Estimates from a network trained on simulations for known or invented materials (not simulated directly):

| Crystal | Symmetry | Functional | Result |
|---|---|---|---|
| Ta2VTe4 | C2/m, No. 12 | ML-r²SCAN | mean-field transition temperature TMF 235 K |
| TiZr3W8 | R3m, No. 160 | ML-r²SCAN | N(EF) with SOC 0.44 per eV per atom |